Read every value below as a machine-learned estimate of what the stated method would give, not as a calculation or measurement. Some random noise has been added.

The estimated HSE06 functional places the pair dissociation energy (energy needed to split the neutral pair into isolated neutral defects) for Br on the Si sublattice with Ti occupying one Si site as its nearest neighbour in silicon at about 1.8 eV.
Q: What is the estimated HSE06 association energy (energy released on pairing, with all species neutral) for the Sc-on-Ca substitution and the Bi-on-F substitution in adjacent positions in the CaF2 lattice? A: 4.4 eV.
Method: estimated HSE06; property: neutral-pair binding energy; structure: a vacancy left by a missing W atom immediately neighbouring an added S atom on top of the layer in monolayer WS2; value: 1.8 eV.
With the estimated HSE06 functional, the trapping energy (energy released when the neutral cluster binds one more neutral interstitial) for an interstitial Nb atom attached to a vacancy whose nearest neighbours include two Bi in silicon works out to 2.1 eV.
Modelling the Pt (fcc)/Si(111) interface with the vanadium interstitial (remark: an idealized interface) with estimated r2SCAN, one finds that the segregation energy (best interface site versus semiconductor bulk, negative values favour pile-up) is -2.89 eV.
Within estimated HSE06, the binding energy (drop in energy from two distant neutral defects to one neutral pair) for Ge (Fd-3m) containing a single Nb atom replacing Ge and Fe on a host lattice site as nearest neighbours comes to 2.38 eV.
As for the Y5Ge3/Si(001) heterointerface hosting the P-on-Si substitution (remark: an idealized interface), the segregation energy (energy change on moving the dopant from inside the semiconductor to its most stable interface site) with estimated r2SCAN comes out at about -1.2 eV.
Going by estimated HSE06, the neutral-pair binding energy (positive when the pair is more stable than its separate neutral parts) for interstitial Na adjacent to an extra Al atom between lattice sites in Ge (Fd-3m) should be 1.0 eV.
For one Na atom in an interstitial position placed at the Hf5Ge3-on-Si(110) interface (remark: an idealized interface), we find the estimated r2SCAN segregation energy per atom (most stable interface position minus a position inside the semiconductor) to be -2.15 eV.
When Rh2Si on Si(111) with the Ni_i defect at the interface (remark: an idealized interface) is treated with estimated r2SCAN, the segregation energy (energy change on moving the dopant from inside the semiconductor to its most stable interface site) is -2.1 eV.
